ML-HSE06 + spin-orbit coupling gives the AlSb/Al0.375Ga0.625As0.0625Sb0.9375 heterojunction, coherently strained to (001)-oriented InP (remark: this method failed a lab check) a conduction band lineup (Al0.375Ga0.625As0.0625Sb0.9375 measured from AlSb) of 0.1 eV.
ML-HSE06 + spin-orbit coupling predicts that the In0.0625Ga0.9375As0.8125Sb0.1875/GaSb0.8125As0.1875 heterojunction, coherently strained to (110)-oriented GaAs (remark: this method failed a lab check) has a conduction band lineup (GaAs0.1875Sb0.8125 measured from In0.0625Ga0.9375As0.8125Sb0.1875) of 0.0 eV.
ML-HSE06 + spin-orbit coupling predicts that the Al0.5625In0.4375As/In0.625Al0.25Ga0.125As0.5625Sb0.4375 heterojunction, coherently strained to (110)-oriented Zn0.5625Mg0.4375Te (remark: this method failed a lab check) has a conduction band lineup (In0.625Al0.25Ga0.125As0.5625Sb0.4375 measured from In0.4375Al0.5625As) of 0.1 eV.
ML-HSE06 + spin-orbit coupling gives the Zn0.625Cd0.375S0.625Se0.375/Zn0.625Cd0.375S0.8125Se0.1875 heterojunction, coherently strained to (110)-oriented ZnSe (remark: this method failed a lab check) a conduction band lineup (Zn0.625Cd0.375S0.8125Se0.1875 measured from Zn0.625Cd0.375S0.625Se0.375) of 0.0 eV.